# Learned estimates of DFT results for possibly hypothetical materials (not simulated directly)

Na(100)/La₂O₂S(0001) / ML-r²SCAN+rVV10 (remark: this method failed a lab check) / separation work 0.38 J/m^2
cubic LaAlO₃(100)/PtGeSe(010) / ML-r²SCAN+rVV10 (remark: this method failed a lab check) / separation work 0.74 J/m^2
I41/amd HfSiO4(101) on P21/c Co2Al9(101) / ML-r²SCAN+rVV10 (remark: this method failed a lab check) / separation work 1.81 J/m^2
RbH(100)/InGaSb₂(100) [zincblende (110)] / ML-r²SCAN+rVV10 (remark: this method failed a lab check) / separation work 0.32 J/m^2
TiAlN₂(001) [rock salt (100)]/4H SiC(101̄0) / ML-r²SCAN+rVV10 (remark: this method failed a lab check) / separation work 2.77 J/m^2
BaMoO₃(110)/TiC(100) / ML-r²SCAN+rVV10 (remark: this method failed a lab check) / separation work 1.49 J/m^2
rhombohedral InSe(0001)/Ca₄Sb₂O(001), coincidence cell 2 / ML-r²SCAN+rVV10 (remark: this method failed a lab check) / separation work 0.33 J/m^2
R-3m KPrO2(10-14) on I4/mcm Hf2Si(211) / ML-r²SCAN+rVV10 (remark: this method failed a lab check) / separation work 1.39 J/m^2
AuBr(001)/WC(101̄0) / ML-r²SCAN+rVV10 (remark: this method failed a lab check) / separation work 0.30 J/m^2
Pmmn Cu3Al(100) on I4/mcm Nb5Ge3(211) / ML-r²SCAN+rVV10 (remark: this method failed a lab check) / separation work 3.28 J/m^2
WTe₂(001)/tetragonal HfO₂(001), coincidence cell 4 / ML-r²SCAN+rVV10 (remark: this method failed a lab check) / separation work 0.32 J/m^2
NaF(100)/PbS(110) / ML-r²SCAN+rVV10 (remark: this method failed a lab check) / separation work 0.26 J/m^2
ScTaO₄(110)/AlGaAs₂(100) [zincblende (110)] / ML-r²SCAN+rVV10 (remark: this method failed a lab check) / separation work 0.87 J/m^2
Sr(0001)/rhombohedral Al₂O₃(0001) / ML-r²SCAN+rVV10 (remark: this method failed a lab check) / separation work 1.75 J/m^2
C2/c Li3TaO4(001) on P31c Si3N4(10-10) / ML-r²SCAN+rVV10 (remark: this method failed a lab check) / separation work 2.35 J/m^2
LaCuO₃(011̄2)/cubic LaAlO₃(100) / ML-r²SCAN+rVV10 (remark: this method failed a lab check) / separation work 3.46 J/m^2